Properties predicted by machine learning for possibly hypothetical materials.

At the ML-r²SCAN level, monoclinic Mo4Al2O15 (#14) (remark: without LO-TO splitting) shows a highest phonon wavenumber at q = 0 (without LO–TO splitting) of 1057 cm⁻¹. According to ML-r²SCAN+rVV10, orthorhombic CrInSe3 (#62) (remark: without LO-TO splitting) has a highest phonon wavenumber at q = 0 (without LO–TO splitting) of 278 cm⁻¹. According to ML-r²SCAN, monoclinic Ce2S3O12 (#15) (remark: without LO-TO splitting) has a highest phonon wavenumber at q = 0 (without LO–TO splitting) of 1248 cm⁻¹. According to ML-r²SCAN, Mg6Cd4Sn5Se15 (P21/c) (remark: without LO-TO splitting) has a highest phonon wavenumber at q = 0 (without LO–TO splitting) of 292 cm⁻¹. At the ML-r²SCAN level, orthorhombic TaCuAu2S4 (#31) (remark: without LO-TO splitting) shows a highest phonon wavenumber at q = 0 (without LO–TO splitting) of 443 cm⁻¹. According to ML-r²SCAN+U, Ti15SiO32 (I-4m2) (remark: without LO-TO splitting) has a highest phonon wavenumber at q = 0 (without LO–TO splitting) of 918 cm⁻¹. According to ML-r²SCAN, trigonal GaYTeO6 (#149) (remark: without LO-TO splitting) has a highest phonon wavenumber at q = 0 (without LO–TO splitting) of 725 cm⁻¹. According to ML-r²SCAN+rVV10, tetragonal BeCaSi13Sb4As4 (#82) (remark: without LO-TO splitting) has a highest phonon wavenumber at q = 0 (without LO–TO splitting) of 506 cm⁻¹. At the ML-r²SCAN level, orthorhombic AlSbO4 (aluminum antimonate) (#18) (remark: without LO-TO splitting) shows a highest phonon wavenumber at q = 0 (without LO–TO splitting) of 823 cm⁻¹. According to ML-r²SCAN, rhombohedral Ta2KNa3Cs2O8 (#146) (remark: without LO-TO splitting) has a highest phonon wavenumber at q = 0 (without LO–TO splitting) of 842 cm⁻¹. At the ML-r²SCAN level, monoclinic OsO5P (#4) (remark: without LO-TO splitting) shows a highest phonon wavenumber at q = 0 (without LO–TO splitting) of 1134 cm⁻¹. At the ML-r²SCAN+U level, monoclinic Fe2NiLi2O5 (#12) (remark: without LO-TO splitting) shows a highest phonon wavenumber at q = 0 (without LO–TO splitting) of 605 cm⁻¹. At the ML-r²SCAN level, RhSbS (P213) (remark: without LO-TO splitting) shows a highest phonon wavenumber at q = 0 (without LO–TO splitting) of 341 cm⁻¹. At the ML-r²SCAN level, PbSrZn2O2Se2 (P3m1) (remark: without LO-TO splitting) shows a highest phonon wavenumber at q = 0 (without LO–TO splitting) of 582 cm⁻¹. At the ML-r²SCAN level, triclinic Ti2AgAs3Pb3O12 (#1) (remark: without LO-TO splitting) shows a highest phonon wavenumber at q = 0 (without LO–TO splitting) of 822 cm⁻¹. According to ML-r²SCAN+rVV10, triclinic C14H12CdN8O2 (#2) (remark: without LO-TO splitting) has a highest phonon wavenumber at q = 0 (without LO–TO splitting) of 3271 cm⁻¹. At the ML-r²SCAN level, Ho5In3Ga2O15 (Ama2) (remark: without LO-TO splitting) shows a highest phonon wavenumber at q = 0 (without LO–TO splitting) of 721 cm⁻¹. At the ML-r²SCAN level, rhombohedral WNa6Ba4O12 (#148) (remark: without LO-TO splitting) shows a highest phonon wavenumber at q = 0 (without LO–TO splitting) of 739 cm⁻¹. According to ML-r²SCAN+rVV10, HfTeS (P3m1) (remark: without LO-TO splitting) has a highest phonon wavenumber at q = 0 (without LO–TO splitting) of 291 cm⁻¹. At the ML-r²SCAN+rVV10 level, orthorhombic Zn3Hg2S5 (#44) (remark: without LO-TO splitting) shows a highest phonon wavenumber at q = 0 (without LO–TO splitting) of 334 cm⁻¹. At the ML-HSEsol level, monoclinic ZnMgSe2 (#8) (remark: without LO-TO splitting) shows a highest phonon wavenumber at q = 0 (without LO–TO splitting) of 307 cm⁻¹. At the ML-r²SCAN level, monoclinic HfNiSrO5 (#15) (remark: without LO-TO splitting) shows a highest phonon wavenumber at q = 0 (without LO–TO splitting) of 780 cm⁻¹. According to ML-r²SCAN+U, triclinic Cr2NbV3P6O24 (#1) (remark: without LO-TO splitting) has a highest phonon wavenumber at q = 0 (without LO–TO splitting) of 1220 cm⁻¹. According to ML-r²SCAN+rVV10, orthorhombic Bi2S3 (bismuth sulfide) (#62) (remark: without LO-TO splitting) has a highest phonon wavenumber at q = 0 (without LO–TO splitting) of 302 cm⁻¹. At the ML-r²SCANh level, triclinic C16H20N2O8 (#2) (remark: without LO-TO splitting) shows a highest phonon wavenumber at q = 0 (without LO–TO splitting) of 3403 cm⁻¹. According to ML-r²SCAN, triclinic Cu3CaBa2P6O21 (#2) (remark: without LO-TO splitting) has a highest phonon wavenumber at q = 0 (without LO–TO splitting) of 1221 cm⁻¹. According to ML-HSE, monoclinic LiDyW2O8 (lithium dysprosium double tungstate) (#13) (remark: without LO-TO splitting) has a highest phonon wavenumber at q = 0 (without LO–TO splitting) of 947 cm⁻¹. According to ML-r²SCAN+rVV10, monoclinic Mo3Sb2F18 (#14) (remark: without LO-TO splitting) has a highest phonon wavenumber at q = 0 (without LO–TO splitting) of 688 cm⁻¹. According to ML-r²SCAN+rVV10, La2I2Br (C2/m) (remark: without LO-TO splitting) has a highest phonon wavenumber at q = 0 (without LO–TO splitting) of 166 cm⁻¹. According to ML-r²SCAN, orthorhombic MgAgNaF4 (#74) (remark: without LO-TO splitting) has a highest phonon wavenumber at q = 0 (without LO–TO splitting) of 487 cm⁻¹. At the ML-r²SCANh level, FeHgScTiO6 (Pc) (remark: without LO-TO splitting) shows a highest phonon wavenumber at q = 0 (without LO–TO splitting) of 745 cm⁻¹. According to ML-r²SCAN, orthorhombic KOH·H2O (#36) (remark: without LO-TO splitting) has a highest phonon wavenumber at q = 0 (without LO–TO splitting) of 3689 cm⁻¹.